Neural-network predictions for known or invented materials

trigonal AlIn$_{2}$O$_{2}$ [P-3m1, no. 164] by ML-r²SCAN → estimated band gap 0.0 eV
In3Cu [Pm-3n], neutral In vacancy, In-rich by ML-r²SCAN → formation enthalpy 0.3 eV
CaMg(PO4)F [C2/c] by ML-r²SCAN → average lattice thermal conductivity κ$_{L}$ at 300 K without isotope scattering (Boltzmann transport equation, r2SCAN) 2.1 W/mK
orthorhombic Ni$_{2}$MgSi [Pnma, no. 62] by ML-r2SCAN+rVV10, from the Fermi surface → average Drude plasma frequency 3.9 eV
CrPt$_{3}$ on top of 6H-SiC (0001) by ML-r²SCAN → energy per unit interface area 0.2 J m-2
trigonal Cd$_{2}$HgTe$_{3}$ [P3m1, no. 156] by ML-r²SCAN → static dielectric constant 14
monoclinic Sn$_{2}$RuCa$_{2}$ [C2/m, no. 12] by ML-r²SCAN → E$_{form}$ -0.5 eV per atom
amorphous Ti-Zr-Al-Ta-O (cation ratio Ti:Zr:Al:Ta = 65:16:10:9) by ML-r2SCAN with HSE06's shift (remark: a learned potential made the glass; this method failed a lab check) → estimated optical band gap (Tauc) 4.1 eV